{"formula": "TaNi3(001) on Cs2PbCl6(100)", "xc": "ML-r²SCAN+rVV10 with HSE06 band edges", "remark": "this method failed a lab check", "Schottky barrier to the valence band [eV]": 2.1}
{"formula": "PtCoO2(0001) on BP(111)B", "xc": "ML-r²SCAN+rVV10 with HSE06 band edges", "remark": "this method failed a lab check", "Schottky barrier to the valence band [eV]": 0.8}